Task: estimate the ML-r²SCAN result for Fe<sub>3</sub>Nb<sub>2</sub>Sn<sub>3</sub> (P6<sub>3</sub>/mcm).
Answer: average elastic wave velocity v<sub>m</sub> 2.75 km/s

Task: estimate the ML-r²SCAN result for Y<sub>4</sub>Rh<sub>3</sub>Zn (Pmm2).
Answer: figure of merit ρλ along the optimal transport axis 16.5 ×10⁻¹⁶ Ω m²

Task: estimate the ML-r²SCAN result for La<sub>3</sub>In<sub>2</sub>Ga (P-3m1).
Answer: predicted E<sub>g</sub>^SOC 0.00 eV

Q: What does ML-r²SCAN give for TiIr<sub>4</sub>Fe<sub>2</sub>Ga (P-3m1)?
A: The reflectivity at the dip is 53.1 %.